Estimates for ideal, clean interfaces

{"compound": "TaS₂(0001)/K₂PtCl₆(111) junction", "method": "surrogate r²SCAN+rVV10", "remark": "this method failed a lab check: work of separation", "ideal work of separation [J m⁻²]": 0.29}